InAs–GaSb0.9375P0.0625 heterointerface, strained to GaSb (110) by ML-HSE06 with spin–orbit coupling (remark: this method failed a lab check) -> conduction band lineup (GaP0.0625Sb0.9375 measured from InAs) 0.82 eV
Ge0.09375Si0.90625–Ge0.25Si0.75 heterointerface, strained to Ge (001) by ML-HSE06 with spin–orbit coupling (remark: this method failed a lab check) -> conduction band lineup (Si0.75Ge0.25 measured from Si0.90625Ge0.09375) 0.13 eV
GaAs0.25Sb0.75/In0.375Al0.3125Ga0.3125Sb on InP0.75Sb0.25(001) by ML-HSE06 with spin–orbit coupling (remark: this method failed a lab check) -> conduction band lineup (In0.375Al0.3125Ga0.3125Sb measured from GaAs0.25Sb0.75) 0.45 eV
Al0.3125Ga0.6875As/In0.5Al0.5P on GaAs(001) by ML-HSE06 with spin–orbit coupling (remark: this method failed a lab check) -> conduction band lineup (In0.5Al0.5P measured from Al0.3125Ga0.6875As) -0.12 eV
AlSb0.1875As0.8125–Al0.875In0.125As heterointerface, strained to GaSb (001) by ML-HSE06 with spin–orbit coupling (remark: this method failed a lab check) -> conduction band lineup (In0.125Al0.875As measured from AlAs0.8125Sb0.1875) 0.03 eV
In0.875Al0.125P0.9375Sb0.0625–In0.5625Al0.25Ga0.1875As0.8125P0.1875 heterointerface, strained to GaAs (110) by ML-HSE06 with spin–orbit coupling (remark: this method failed a lab check) -> conduction band lineup (In0.5625Al0.25Ga0.1875As0.8125P0.1875 measured from In0.875Al0.125P0.9375Sb0.0625) 0.01 eV
GaAs–Ga0.875In0.125P heterointerface, strained to GaAs0.125P0.875 (110) by ML-HSE06 with spin–orbit coupling (remark: this method failed a lab check) -> conduction band lineup (In0.125Ga0.875P measured from GaAs) 0.19 eV
In0.375Al0.4375Ga0.1875As–AlSb0.1875As0.8125 heterointerface, strained to GaAs (001) by ML-HSE06 with spin–orbit coupling (remark: this method failed a lab check) -> conduction band lineup (AlAs0.8125Sb0.1875 measured from In0.375Al0.4375Ga0.1875As) -0.04 eV
Hg0.0625Cd0.1875Mg0.75Se–InP0.75As0.25 heterointerface, strained to In0.375Al0.625As (001) by ML-HSE06 with spin–orbit coupling (remark: this method failed a lab check) -> conduction band lineup (InAs0.25P0.75 measured from Hg0.0625Cd0.1875Mg0.75Se) -0.42 eV
In0.1875Al0.75Ga0.0625Sb–AlSb0.9375As0.0625 heterointerface, strained to InP (001) by ML-HSE06 with spin–orbit coupling (remark: this method failed a lab check) -> conduction band lineup (AlAs0.0625Sb0.9375 measured from In0.1875Al0.75Ga0.0625Sb) 0.02 eV
Ga0.3125In0.6875As–Zn0.1875Cd0.8125Se0.125Te0.875 heterointerface, strained to InP (001) by ML-HSE06 with spin–orbit coupling (remark: this method failed a lab check) -> conduction band lineup (Zn0.1875Cd0.8125Se0.125Te0.875 measured from In0.6875Ga0.3125As) 0.82 eV
In0.125Ga0.875Sb/InAs0.3125P0.6875 on InP(001) by ML-HSE06 with spin–orbit coupling (remark: this method failed a lab check) -> conduction band lineup (InAs0.3125P0.6875 measured from In0.125Ga0.875Sb) -0.59 eV
InAs/In0.875Al0.125As0.5625Sb0.4375 on GaSb(001) by ML-HSE06 with spin–orbit coupling (remark: this method failed a lab check) -> conduction band lineup (In0.875Al0.125As0.5625Sb0.4375 measured from InAs) 0.39 eV
GaSb–In0.0625Al0.75Ga0.1875As heterointerface, strained to GaSb (001) by ML-HSE06 with spin–orbit coupling (remark: this method failed a lab check) -> conduction band lineup (In0.0625Al0.75Ga0.1875As measured from GaSb) -0.13 eV
Ga0.8125In0.1875Sb–In0.8125Al0.0625Ga0.125As0.9375Sb0.0625 heterointerface, strained to GaSb (001) by ML-HSE06 with spin–orbit coupling (remark: this method failed a lab check) -> conduction band lineup (In0.8125Al0.0625Ga0.125As0.9375Sb0.0625 measured from In0.1875Ga0.8125Sb) -0.72 eV
Ga0.25Al0.75As–GaP0.625As0.375 heterointerface, strained to Al0.5625Ga0.4375As (001) by ML-HSE06 with spin–orbit coupling (remark: this method failed a lab check) -> conduction band lineup (GaAs0.375P0.625 measured from Al0.75Ga0.25As) -0.03 eV